Ga₀.₃₁₂₅Al₀.₆₈₇₅N/GaAs heterojunction, coherently strained to (101̄0)-oriented GaN | ML-HSE06 + spin-orbit coupling (remark: this method failed a lab check) | Ec(GaAs) - Ec(Al₀.₆₈₇₅Ga₀.₃₁₂₅N): -0.69 eV
monolayer WSi₂N₄/1T-TaSe₂ | ML-r2SCAN+rVV10 with HSE06 band edges (remark: this method failed a lab check) | n-type Schottky barrier: 2.01 eV
AgAlBr₄ (001) surface (space group P2₁/c, monoclinic), from the bulk band edges | ML-HSE06 | ionization potential (IP): 7.52 eV
glassy Hf₀.₉₅Si₀.₀₅O₀.₇₄₃N₀.₈₃₈ | ML-r2SCAN+rVV10 (remark: a learned potential made the glass) | formation energy: -2.59 eV/atom
Ti₆SeO₂ (space group P6̄2m, hexagonal) | ML-r²SCAN | E_form: -1.52 eV/atom
Y₁₁Ge₁₀ (space group R3̄m, rhombohedral), Ge diffusion via vacancies, path: the easiest | ML-r2SCAN on a learned potential's paths | activation energy for migration: 1.12 eV
Zn0.5Cd0.5S0.375Se0.625/Al0.625Ga0.375As0.625Sb0.375 on InP(110) | ML-HSE06 + spin-orbit coupling (remark: this method failed a lab check) | Ec(Al₀.₆₂₅Ga₀.₃₇₅As₀.₆₂₅Sb₀.₃₇₅) - Ec(Zn₀.₅Cd₀.₅S₀.₃₇₅Se₀.₆₂₅): 0.87 eV
Tb2Fe17C3 (space group R-3m) | ML-r²SCAN | shear modulus G: 84 GPa
BaZn₃GeN₄ (space group I4₁/a, tetragonal) | ML-G0W0 with spin-orbit coupling | predicted E_gap: 2.52 eV
Al₇GaCu₄Se₁₆ (space group I4̄2m, tetragonal) | ML-r²SCAN | Drude plasma frequency: 1.72 eV
CaLaMgTaO₆ (010) surface (space group P2₁, monoclinic) | ML-r2SCAN+U | ionization potential (IP): 6.31 eV
ordered Hf₀.₂₅Zr₀.₇₅O₂ (space group P1, triclinic), N atom occupying an O lattice site (NO) | ML-r2SCAN with HSE06 band edges (remark: further charges may be stable) | (+/0) charge transition level above the VBM: 1.77 eV